amorphous Si0.4Ta0.36Ti0.24Ox
functional: ML-r²SCAN
remark: a learned potential made the glass
estimated energy gap including band tails: 3.41 eV

MgO6RaRe2 (Pm)
functional: ML-r²SCAN
shear modulus: 72 GPa

LaZn4/ZnTe(110) contact
functional: ML-r2SCAN with HSE06 band edges
remark: this method failed a lab check
n-type barrier height: 0.84 eV

La6O16P2Ti (I-4m2)
functional: ML-r²SCAN
CBM effective mass: 4.2 m₀

TiZn2 on InAs(001)
functional: ML-r2SCAN with HSE06 band edges
remark: this method failed a lab check
n-type barrier height: -0.46 eV

Al2BMoO6 (Pnma), missing molybdenum atom
functional: ML-HSE
remark: further charges may be stable
donor level (0/+1) above Ev: 0.99 eV

Th2Co7 (R-3m), neutral Co vacancy, Co-rich
functional: ML-r²SCAN
ΔEf: 0.72 eV

CaHBr(001) with a Fe3O4(100) overlayer, lattice match 2
functional: ML-r2SCAN+rVV10
remark: this method failed a lab check
work of separation W_sep: 0.30 J m⁻²

KTaO3/KNb0.5Sb0.5O3 on SrTiO3(001)
functional: an ML model of a dielectric-dependent hybrid + spin-orbit coupling
remark: this method failed a lab check
CBO (KNb0.5Sb0.5O3 relative to KTaO3): 0.80 eV

Ca2Si2Ni3Ir (Cmcm)
functional: ML-r²SCAN
E_f: -0.63 eV atom⁻¹

amorphous Cr–Sb–Te (32 at.% Cr, 23 at.% Sb and 45 at.% Te)
functional: ML-r2SCAN+rVV10
remark: a learned potential made the glass
mass per unit volume: 5.86 g/cc

Bi3CuGaP (Immm)
functional: ML-r2SCAN+rVV10
bulk modulus B0: 49.7 GPa

interface of In0.875Al0.125As0.875P0.125 with In0.625Al0.375As, (001) orientation, at the in-plane lattice constant of InAs
functional: ML-HSE06 + spin-orbit coupling
remark: this method failed a lab check
VBO (In0.875Al0.125As0.875P0.125 relative to In0.625Al0.375As): 0.01 eV

amorphous Si0.579C0.358N0.063:H (5 at.% H, mass density 2.433 g cm⁻³)
functional: ML-r2SCAN+rVV10
remark: a learned potential made the glass
Young's modulus of elasticity: 176 GPa

AgAsCa2S4 (Fmm2)
functional: ML-r²SCAN
static dielectric constant: 16.2

amorphous Si-Zr-O-N (cation ratio Si:Zr = 92:8, N/(N+O) = 0.29)
functional: ML-r²SCAN
remark: a learned potential made the glass
static dielectric constant: 5.90

amorphous Si0.42Ta0.34Y0.13Al0.11Ox
functional: ML-r²SCAN
remark: a learned potential made the glass
estimated energy gap including band tails: 3.96 eV

amorphous Sn50Mg26In17C7 oxide
functional: ML-r²SCAN
remark: a learned potential made the glass
static dielectric constant: 13.6

Ag3PtSr3 (C2/m)
functional: ML-r²SCAN
room-temperature resistivity: 20.8 uOhm cm

Pt2Sr4Zn3(31-2) (C2/m)
functional: ML-r²SCAN
surface energy σ: 0.57 J m⁻²

interface of Al0.6875Ga0.3125As with MgS0.9375Te0.0625, (110) orientation, at the in-plane lattice constant of Si0.5Ge0.5
functional: ML-HSE06 + spin-orbit coupling
remark: this method failed a lab check
VBO (Al0.6875Ga0.3125As relative to MgS0.9375Te0.0625): 1.69 eV

Dy15S6Sc2Sr4Te12(110) (Amm2)
functional: an ML model of the study of adsorption in HSE06 (starting from r2SCAN's structures)
energy of hydrogen adsorption with the Heyd–Scuseria–Ernzerhof (HSE06) functional: -1.05 eV

BaCa2MgO8Si2 (P-3), sodium-on-barium substitution
functional: ML-HSE
remark: further charges may be stable
acceptor level (−1/0) above Ev: 0.70 eV

Ni2B on CdTe(110)
functional: ML-r2SCAN with HSE06 band edges
remark: this method failed a lab check
n-type barrier height: 0.05 eV